However they are worded, all statements below give machine-learned estimates of the named method's results, not calculations or measurements. Some random noise has been added.

Note on S occupying one Si site placed at the Cr3Ge-on-SiGe(001) interface (remark: an idealized interface): dopant segregation energy (best interface site relative to the semiconductor interior, negative if the interface is preferred) with ML-r2SCAN is -2.42 eV.
Entry for the IrGa/Si(110) interface with an interstitial Al atom (remark: an idealized interface): ML-r2SCAN segregation energy (dopant energy at the best interface site minus that inside the semiconductor) = about -3.2 eV.
Modelling vanadium at an interstitial site held at a vacancy whose nearest neighbours include four Zn in Si (Fd-3m) (remark: all defects neutral) with ML-HSE06, one finds that the interstitial trapping energy is 2.24 eV.
Evaluating the pair binding energy (neutral charge states, negative if unbound) for substitutional Nb on the W site as a nearest neighbour of substitutional Si on the Se site in monolayer WSe2 with ML-HSE06 gives 0.38 eV.
With the ML-r2SCAN functional, the interface segregation energy for the P-on-Ge substitution where In (body-centred tetragonal) meets Ge(110) (remark: an idealized interface) works out to -1.2 eV.
Note on CeO2 (Fm-3m) containing Sr at a site normally held by Ce and a single C atom replacing O as nearest neighbours: defect-pair binding energy (all species neutral, positive for attraction) with ML-HSE06 is -0.3 eV.
The ML-HSE06 number for the pair binding energy of one P atom in place of a host Si atom immediately neighbouring one W atom in an interstitial position in SiGe (remark: all defects neutral) is 0.06 eV.
In this work, the binding energy for P on the Si sublattice as a nearest neighbour of substitutional Li on the Si site in 3C-SiC (remark: all defects neutral) at the ML-HSE06 level is 2.67 eV.
For an extra B atom between lattice sites in the interfacial region of Nb3Rh (relaxed from COD 1538197)/Si(110) (remark: an idealized interface), the dopant segregation energy (positive if the dopant prefers the semiconductor interior to every interface site) expected from ML-r2SCAN is -2.5 eV.
The relaxed work of adhesion obtained with ML-r2SCAN+rVV10 for the Ag(001)/rock salt-type VC(001) interface with 5.2e14 S atoms per square centimetre (remark: this method has passed no lab check, and failed one on pairs that react) is 0.9 J/m2.
ML-HSE06 predicts the association energy (energy released on pairing, with all species neutral) for a single Br atom replacing O in the first coordination shell of one N atom in place of a host O atom in α-quartz SiO2 to be 4.8 eV.
For the neutral-state binding energy for the Cu adatom adjacent to an added Li atom on top of the layer in monolayer MoTe2, the ML-HSE06 value is 1.3 eV.
The attachment energy (one extra neutral interstitial joining a neutral cluster, positive if bound) for silicon containing one Ti atom in an interstitial position attached to a vacancy decorated with four Te on adjacent substitutional sites, according to ML-HSE06, is 0.09 eV.
According to ML-HSE06, the neutral-state binding energy for the nearest-neighbour configuration of a single N interstitial and substitutional Co in germanium equals 1.56 eV.
According to ML-r2SCAN, the relaxed work of separation (impurity left on the energetically preferred surface) for the interface between NiAl(110) and ReB2(10-10) (rhenium diboride structure) containing 10.4 B atoms per square nanometre (remark: not checked against measurements) equals 2.9 J/m2.
Applied to a single Co interstitial at the interface between VSi2 and Si(110) (remark: an idealized interface), ML-r2SCAN gives the segregation energy (final minus initial energy as the dopant leaves the semiconductor interior for the best interface site) as about -2.3 eV.
ML-r2SCAN | one H atom in an interstitial position at the buried interface of ZrW2-covered Si(110) (remark: an idealized interface) | segregation energy per dopant atom | -1.2 eV
